Machine-learning estimates, not calculations

Compound, Theory, Work of separation [J/m²]
tetragonal Pt3Ge(112) on a rhombohedral NiS(02-21) substrate, surrogate r2SCAN+rVV10, 2
Fm-3m LuS(100) on Cmce CoGe2(201), surrogate r2SCAN+rVV10, 2